Predictions of a model fitted to DFT for real and hypothetical materials (not simulated directly)

formula; symmetry; case; method; remark; transition level above valence band (0/-1) [eV]
rhombohedral CuO2Y; R-3m; C replacing O (C_O); ML-r²SCAN with HSE06 band edges; further charges may be stable; 2.15
monoclinic silver indium molybdate; P2/c; N replacing O (N_O); ML-r²SCAN with HSE06 band edges; further charges may be stable; 0.91